Approximate values from a learned model for possibly hypothetical materials:

Crystal  Symmetry  System  Functional  Remark  Result
Mn$_{2}$ScYSi$_{2}$  No. 99  -  ML-r2SCAN  -  electron-phonon resistivity at 300 K 104 micro-ohm cm
AsCdBr  No. 8  -  ML-r2SCAN+rVV10  -  m$_{e}$* 0.28 m_e
Tl$_{16}$Si$_{3}$CO$_{16}$  No. 72  (010) surface  ML-r2SCAN  -  surface formation energy 0.18 J m-2
Nb$_{3}$Te (110) [Pm$\bar{3}$n] on LuTaO$_{4}$ (010) [P2/c]  -  -  ML-r2SCAN+rVV10 with HSE06 band edges  this method failed a lab check  electron Schottky barrier 0.93 eV
AlGaSb$_{2}$ (110) covered by LaCu$_{2}$  -  -  ML-r2SCAN  -  interfacial energy per unit area (γ$_{int}$) -0.86 J m-2
a-Sc$_{0.9}$Y$_{0.1}$O$_{1.5}$/InAs heterojunction  -  -  ML-r2SCAN with hybrid band edges  a learned potential made the glass; this method failed a lab check  conduction band offset (CBO, Sc$_{0.9}$Y$_{0.1}$O$_{1.5}$ minus InAs) 3.33 eV
MoCa$_{2}$F$_{8}$  No. 12  -  ML-r2SCAN+U  -  predicted E$_{g}$ 2.14 eV
ScGe (001) [Cmcm]/NaBiO$_{3}$ (0001) [R$\bar{3}$] interface  -  -  ML-r2SCAN+rVV10  this method failed a lab check  work of separation 4.40 J m-2
film of Al (001) on ZrO$_{2}$ (001) (tetragonal zirconia type)  -  -  ML-r2SCAN+rVV10  this method failed a lab check  work of separation 1.20 J m-2
Be$_{3}$ScN$_{3}$  No. 194  (0001) surface, from the bulk band edges  ML-HSE06  -  IP 4.38 eV
amorphous Sn41W37Si22 oxide  -  -  ML-r2SCAN+rVV10  a learned potential made the glass  elastic modulus 60 GPa
Sc$_{2}$SiTe  No. 63  -  ML-r2SCAN  -  Drude plasma frequency 2.47 eV
monolayer GaTe supported on As (01$\bar{1}$2)  -  -  ML-r2SCAN+rVV10 with HSE06 band edges  this method failed a lab check  electron Schottky barrier 0.82 eV
ScZr$_{7}$Y$_{3}$CsN$_{12}$  No. 186  -  ML-r2SCAN+rVV10  -  formation energy per atom -1.93 eV atom⁻¹
film of Al (111) on litharge-type PbO (001)  -  -  ML-r2SCAN+rVV10 with HSE06 band edges  -  electron Schottky barrier 0.74 eV
Mo(110) on Y-ended YB2(11−21) (aluminium diboride structure)  -  -  ML-r2SCAN+rVV10  this method failed a lab check  work of separation 3.08 J m-2